Wherever a method is named below, the value is a machine-learned estimate of what it would give, not a calculation or measurement. Some random noise has been added.

For reference, the estimated HSE06 pairing energy (isolated neutral defects minus neutral pair, positive if bound) for a single Al atom replacing Si as a nearest neighbour of a single Te atom replacing O in zircon, ZrSiO4 is about 2.0 eV.
Based on estimated HSE06, the defect-defect binding energy for one Re atom in place of a host Te atom and the Au adatom in adjacent positions in the monolayer MoTe2 lattice (remark: all defects neutral) is estimated at 2.2 eV.
For a system consisting of a single Sr atom replacing Ga and one Ag atom in place of a host Ga atom in adjacent positions in the InGaZnO4 (P2/m) lattice, the estimated HSE06 neutral binding energy (referenced to the two isolated neutral defects, positive if pairing is favoured) is 0.8 eV.
Applied to W at an interstitial site paired with one Ni atom in an interstitial position at nearest-neighbour distance in 3C-SiC, estimated HSE06 gives the binding energy (drop in energy from two distant neutral defects to one neutral pair) as about 2.26 eV.
